Properties predicted by machine learning (not first-principles results):

Compound, Symmetry, Functional, Effective mass of electrons [mₑ]
Tl₄Mo₂OCl₁₀, "I4/mmm, #139", ML-r2SCAN+rVV10, 3.4
Sn₇Mo₇H₈Br₄O₂, "Pbca, #61", ML-r2SCAN+rVV10, 1.32
Rb₃GeF₇, "P4/mbm, #127", ML-r²SCAN, 0.60
SbScO₄, "P2/c, #13", ML-r2SCAN+U, 0.50
SnGeTe2, Pnma, ML-r2SCAN+rVV10, 0.29
Rb₃K₃HgF₈, "R3̄m, #166", ML-r²SCAN, 0.83
NH4Zn4RhZr3F24, P1, ML-r2SCAN+rVV10, 16.7
C₅H₆NaPN₄O₆, "P1̄, #2", ML-r2SCAN+rVV10, 11.2
LaAg(SeO₄)₂, "P3̄m1, #164", ML-r²SCAN, 0.57
Tl₃WO₃F₃, "R3, #146", ML-r²SCAN, 1.62
MgB₄S₇, "Pmn2₁, #31", ML-r²SCAN, 0.65
NbVGaSbO₈, "P2₁2₁2, #18", ML-r²SCAN, 3.5
Cs2RbLuH6, P4/n, ML-r²SCAN, 0.72
Ba(OH)F, "C2/m, #12", ML-r²SCAN, 0.55
HgZnF₄, "I4₁/a, #88", ML-r²SCAN, 0.42
SrGa₂Br₆, "R3, #146", ML-r2SCAN+rVV10, 1.05
BiBH2O4, P2, "ML-HSE06 with spin-orbit coupling where it matters, over all directions", 0.72
AgBiOSe, "Pca2₁, #29", ML-r²SCAN, 0.33
Ca₂Cu₂O₅, "Pna2₁, #33", ML-r²SCAN, 3.3
Cu3Al4O8, P21/c, ML-r²SCAN, 8.5
YbAl₂Cl₈, "I4₁/acd, #142", ML-r2SCAN+rVV10, 0.47
CuWO3F2, P21/m, ML-r²SCAN, 12.7
Y₃Al₂Cu₅Se₅S₅, "P1̄, #2", ML-r2SCAN+rVV10, 0.87
CaSrAg2As2, P-3m1, ML-r2SCAN+rVV10, 0.126